Predictions of a model fitted to DFT for known or invented materials (not calculations)

[ML-r2SCAN+rVV10] ScCl3·6H2O [P21/c]: electron effective mass = 22.2 m_0
[ML-r²SCAN] orthorhombic BiAl₂SbO₈ [Cmmm, orthorhombic]: electron effective mass = 0.32 m_0
[ML-r²SCAN] monoclinic NaBaInSi₂O₇ [P2₁/m, monoclinic]: electron effective mass = 0.46 m_0
[ML-r²SCAN] Sn2B2O5 [P1]: electron effective mass = 1.10 m_0
[ML-r2SCAN+U] triclinic Sr₁₀CoFe₄S₅O₃₀ [P1, triclinic]: electron effective mass = 6.3 m_0
[ML-r2SCAN+rVV10] monoclinic Rb₆PtICl₇ [P2₁/m, monoclinic]: electron effective mass = 4.6 m_0
[ML-r2SCAN+rVV10] monoclinic PtZrO₄ [C2/m, monoclinic]: electron effective mass = 0.89 m_0
[ML-HSE06] Sr9In4Ni3Ir6W4O37 [P63/mmc]: electron effective mass = 1.92 m_0
[ML-r2SCAN+rVV10] hexagonal YNb₃Se₆ [P6₃/mcm, hexagonal]: electron effective mass = 0.58 m_0
[ML-r2SCAN+rVV10] N22H18O6 [C2]: electron effective mass = 10.6 m_0
[ML-r2SCAN+rVV10] rhombohedral MgLaSbTe [R3m, rhombohedral]: electron effective mass = 0.45 m_0
[ML-r²SCAN] triclinic BiMoPtNO₈ [P1, triclinic]: electron effective mass = 2.35 m_0
[ML-r²SCAN] orthorhombic CsLi₅Zn₄H₆Br₈ [Pnma, orthorhombic]: electron effective mass = 0.64 m_0
[ML-r2SCAN+U] triclinic Ca₈LiMn₆O₂₀ [P1, triclinic]: electron effective mass = 3.1 m_0
[ML-r2SCAN+rVV10] Te9H13BrNO2P [P-1]: electron effective mass = 0.64 m_0
[ML-r2SCAN+rVV10] monoclinic Ra₂HOI [C2/m, monoclinic]: electron effective mass = 0.61 m_0
[ML-r²SCAN] tetragonal K₂CaH₄ [I4/mmm, tetragonal]: electron effective mass = 0.81 m_0
[ML-r²SCAN] KSbP2O6(P2O7) [P212121]: electron effective mass = 1.20 m_0
[ML-r2SCAN+rVV10] C10H8ClNO2 [P-1]: electron effective mass = 6.5 m_0
[ML-r2SCAN+rVV10] trigonal ZnPdCl₆ [P3̄1c, trigonal]: electron effective mass = 5.7 m_0
[ML-r²SCAN] Li3Tm2Te2S2O16 [P21]: electron effective mass = 6.0 m_0
[ML-r²SCAN] BaIn2ZrO6 [R-3]: electron effective mass = 0.45 m_0
[ML-r2SCAN+U] monoclinic BaCo(SeO₃)₂ [C2/c, monoclinic]: electron effective mass = 8.3 m_0
[ML-r²SCAN] cubic SnSi₂N₄ [Fd3̄m, cubic]: electron effective mass = 0.29 m_0